Estimated by a model fitted to DFT

## Fm-3m Pt(110) on P-4m2 HgCdTe2(112) [zincblende (110)]
estimated r2SCAN+rVV10 results
remark: this method failed a lab check: work of separation
work of separation: 2.21 J/m²

## tetragonal Zr$_2$Si(001)/tetragonal TaNi$_2$(001)
estimated r2SCAN+rVV10 results
work of separation: 4.26 J/m²

## C2/m NbTe2(20-1) on P-3m1 Co2AlSi2(01-11)
estimated r2SCAN+rVV10 results
work of separation: 0.83 J/m²

## RuAl(110) on In2O3(0001) (corundum structure)
estimated r2SCAN+rVV10 results
remark: this method failed a lab check: a work of adhesion's change between two substrates
work of separation: 1.69 J/m²

## cubic Nb$_3$Sn(100)/rhombohedral InF$_3$(10$\bar{1}$4)
estimated r2SCAN+rVV10 results
remark: this method failed a lab check: work of separation
work of separation: 2.56 J/m²

## I4/mmm La2BiO2(103) on P63/mmc Ta2AlC(0001)
estimated r2SCAN+rVV10 results
work of separation: 2.35 J/m²

## cubic ZrIr$_3$(111)/monoclinic Ta$_2$O$_5$(100)
estimated r2SCAN+rVV10 results
remark: this method failed a lab check: work of separation
work of separation: 1.92 J/m²

## cubic HoRh(110)/orthorhombic Y$_3$Ge$_5$(010)
estimated r2SCAN+rVV10 results
work of separation: 2.24 J/m²

## P63/mmc Cr2AlC(10-10) on Fm-3m ErSb(100)
estimated r2SCAN+rVV10 results
work of separation: 1.33 J/m²

## cubic LiF(100)/cubic MgSe$_2$(100)
estimated r2SCAN+rVV10 results
work of separation: 0.29 J/m²

## cubic Nb$_3$Au(100)/cubic Ni(100)
estimated r2SCAN+rVV10 results
work of separation: 4.19 J/m²

## Fm-3m CoSi2(111) on Pm-3n Cr3Si(111)
estimated r2SCAN+rVV10 results
work of separation: 5.04 J/m²

## P63/mmc Be(0001) on R-3m Ba3Nb2O8(0001)
estimated r2SCAN+rVV10 results
remark: this method failed a lab check: work of separation
work of separation: 0.44 J/m²

## Im-3m Li(110) on Pnnm Pd2B(110)
estimated r2SCAN+rVV10 results
work of separation: 2.43 J/m²

## cubic Mo(110)/cubic RuTe$_2$(110)
estimated r2SCAN+rVV10 results
remark: this method failed a lab check: work of separation
work of separation: 3.07 J/m²

## cubic MgAu(110)/orthorhombic CrB(111)
estimated r2SCAN+rVV10 results
work of separation: 2.32 J/m²